These calculated values have been blurred a little, so none is exact.

Approximate HSE06 hybrid DFT puts the binding energy (positive if they attract) (S_O(-1) + W_Hf(-3) → S_O–W_Hf(-4)) for a W substitutional on Hf adjacent to a S substitutional on O in monoclinic hafnium oxide (remark: some electrons of S_O–W_Hf(-4) may be the host's own; some electrons of W_Hf(-3) may be the host's own; a level of S_O–W_Hf may be missing) at 1.2 eV.
The migration barrier (in all three dimensions) that approximate r2SCAN meta-GGA assigns to S interstitial migration in gallium arsenide (charge state 0) is about 1.39 eV.
We report the approximate r2SCAN meta-GGA segregation energy at the deepest site for rhodium containing dissolved silver at 800 kelvin as about -0.7 eV.
Approximate r2SCAN+rVV10 with HSE06 band edges electron barrier for Fm-3m Au(111) on P63/mmc BN(0001) (remark: this method failed a lab check: a barrier's change between two metals on one substrate): 3.85 eV.
The approximate HSE06 hybrid DFT data give the top of the highest hop in which the guest moves for migration of the Mg(Ga)–V(Ga) pair in gallium antimonide (charge state -4) (remark: The guest and the vacancy have formal charges of one sign, so they may repel, and be kept together only by the definition; In r2SCAN a form with the empty site further from the guest, or the host further rearranged, lies up to 0.1 eV below the lowest compact form; The r2SCAN search in 128 sites also met a path whose top is at only about 1.6 eV) as 1.0 eV.
What does approximate r2SCAN meta-GGA give for the migration barrier (along [0 0 1]) of Be interstitial migration in rutile germanium dioxide (P4_2/mnm, tetragonal, charge state +2)? about 0.62 eV.
